* Eu4CuAu3 [Cmcm], (111) surface: ML-r2SCAN meta-GGA γ_surf 0.71 J/m2
* Li2CSO2(001) surface [C2/c]: ML-r2SCAN+rVV10 γ_surf 0.24 J/m2